A fitted model's guesses for known or invented materials.

ML-HSE06 predicts that KZnF3 [Pm-3m] has an optical dielectric constant of 2.2.
ML-HSE06 predicts that NdLaS2F2 [P-1] has an optical dielectric constant of 5.0.
ML-r2SCAN predicts that YbPb2SbO6 [C2/m] has a r2SCAN high-frequency relative permittivity of 5.3.
ML-r2SCAN predicts that CaZnAs [P63/mmc] has an optical dielectric constant of 12.
ML-HSE06 gives ordered Ba1.5Sr0.5SiO4 [P21] an optical dielectric constant of 3.1.
ML-HSE06 predicts that TaPrNaRbO5 [P4/nmm] has an optical dielectric constant of 3.2.
ML-r2SCAN predicts that ErPdAs [F-43m] has a r2SCAN high-frequency relative permittivity of 18.
ML-r2SCAN gives ScY3Li4Te8 [R-3m] a r2SCAN high-frequency relative permittivity of 7.9.
ML-r2SCANh gives AgHoSe2 [I41md] an optical dielectric constant of 7.3.
ML-HSE06 predicts that Zn2CdCa2Te5 [I-4m2] has an optical dielectric constant of 6.0.
ML-r2SCAN gives Ca3Si2As4 [P21/c] a r2SCAN high-frequency relative permittivity of 9.
ML-r2SCAN gives Cr4YGd3O12 [P21] a r2SCAN high-frequency relative permittivity of 5.3.
ML-r2SCAN predicts that Bi2YLi3S6 [C2/m] has an optical dielectric constant of 7.5.
ML-HSE06 predicts that Zr2As4Se12S [Pbcm] has an optical dielectric constant of 8.
ML-HSE06 gives Cu2Be2GeO5 [Cc] an optical dielectric constant of 3.9.
ML-HSE06 predicts that WLi6Ba3S6O4 [P212121] has an optical dielectric constant of 3.9.